Rough figures, taken from calculations and perturbed at random

| Formula | Symmetry | Case | Method | Result |
|---|---|---|---|---|
| o-HfO2 | Pca21 | H interstitial defect paired with a native O interstitial | approximate DFT-HSE06 | transition level ε(-1/-3) measured from the VBM 4.46 eV |
| 4H-SiC | P63mc | substitutional As impurity at the Si site paired with a C vacancy defect | approximate DFT-HSE06 | binding energy of the complex for As_Si^{+1} + Vac_C^{-2} ⇌ (As_Si-Vac_C)^{-1} (energy cost of separating the pair) 2.58 eV |